ML-r2SCAN predicts that Ho$_2$O$_{12}$W$_3$ (R3) has a phonon free energy at 100 K of 65.3 meV atom⁻¹.